# Estimates from a network trained on simulations for possibly hypothetical materials (not simulated directly)

SrLa2MgO5 (Immm)
functional: ML-HSE06 hybrid DFT
high-frequency dielectric constant: 3.9

lanthanum copper oxide La$_2$Cu$_2$O$_5$ (Pbam)
functional: ML-r²SCAN+U
formation enthalpy: -2.5 eV per atom

KEu2Cd2Sb3 (Pnma)
functional: ML-r²SCAN+rVV10
predicted energy gap: 0.0 eV

amorphous Zn67Ga20Ge13 oxide
functional: ML-r²SCAN+rVV10
remark: a learned potential made the glass
Young modulus: 89 GPa

copper(001) on rock salt-structured sodium fluoride (110)
functional: ML-r²SCAN+rVV10 with HSE06 band edges
n-type SBH: 3.4 eV

CuNi$_2$SO$_6$ (P1)
functional: ML-r²SCAN+U and HSE06
high-frequency dielectric constant: 4.1

B$_3$RuAu$_2$ (Im-3m)
functional: ML-r²SCAN+D4
G: 56 GPa

copper(001) on B-terminated aluminium diboride-structured zirconium diboride (0001)
functional: ML-r²SCAN+rVV10
remark: this method failed a lab check
ideal work of separation: 4.3 J/m2